Surrogate-model predictions

With ML-estimated r2SCAN+rVV10, we obtain for antifluorite Ir₂P(111) on WC-type MoP(10-10) a work per unit area to separate the interface into two free surfaces of 3.28 J m-2.

Calculations on cubic YSe(100) on tetragonal InGaP₂(112) [zincblende (110)] with ML-estimated r2SCAN+rVV10 (remark: this method failed a lab check: work of separation) yield a work per unit area to separate the interface into two free surfaces of 1.19 J m-2.

Calculations on bcc Li(100) on tetragonal BaTiO₃(100) with ML-estimated r2SCAN+rVV10 (remark: this method failed a lab check: work of separation) yield a work per unit area to separate the interface into two free surfaces of 1.75 J m-2.

With ML-estimated r2SCAN+rVV10, we obtain for cubic TiW(110) [bcc (110)] on hexagonal MoTe₂(0001) (remark: this method failed a lab check: work of separation) a work per unit area to separate the interface into two free surfaces of 1.47 J m-2.